Surrogate-model predictions

| Compound | Functional | Remark | Result |
|---|---|---|---|
| Al3Sc(111)/rutile-type tin dioxide (110) | ML-estimated r²SCAN+rVV10 | this method failed a lab check: a work of adhesion's change between two substrates | work of separation (WoS) 2.2 J/m² |
| Pmmn CuTe(001) on Fm-3m Fe3Al(110) | ML-estimated r²SCAN+rVV10 | - | work of interfacial separation 1.2 J/m² |
| monoclinic niobium diantimonide (001) grown on orthorhombic Sr2SnS4(100) | ML-estimated r²SCAN+rVV10 | this method failed a lab check: work of separation | work of interfacial separation 1.6 J/m² |
| C2/m NbAs2(20-1) on Pmmn TaNi3(100) | ML-estimated r²SCAN+rVV10 | - | work of interfacial separation 3.5 J/m² |
| P-3m1 CaZn2As2(0001) on P42/nmc ZrO2(101) | ML-estimated r²SCAN+rVV10 | - | work of interfacial separation 0.8 J/m² |
| cubic AuZn(111) grown on hexagonal zirconium(0001) | ML-estimated r²SCAN+rVV10 | - | work of interfacial separation 3.4 J/m² |
| orthorhombic BaPd(010) grown on cubic praseodymium dihydride (110) | ML-estimated r²SCAN+rVV10 | - | work of interfacial separation 0.8 J/m² |
| P4/mmm FePt(001) on Pnma LaScO3(100) | ML-estimated r²SCAN+rVV10 | this method failed a lab check: work of separation | work of interfacial separation 1.9 J/m² |
| tungsten(100) [Im-3m] grown on tetragonal titanium aluminide (001) | ML-estimated r²SCAN+rVV10 | - | work of interfacial separation 5.5 J/m² |
| tetragonal magnesium fluoride (100) grown on orthorhombic germanium selenide (001) | ML-estimated r²SCAN+rVV10 | - | work of interfacial separation 0.2 J/m² |
| orthorhombic ruthenium diboride (100) grown on cubic cobalt(100) | ML-estimated r²SCAN+rVV10 | - | work of interfacial separation 4 J/m² |
| cubic cobalt(111) grown on orthorhombic Ca3VN3(010) | ML-estimated r²SCAN+rVV10 | this method failed a lab check: work of separation | work of interfacial separation 1.3 J/m² |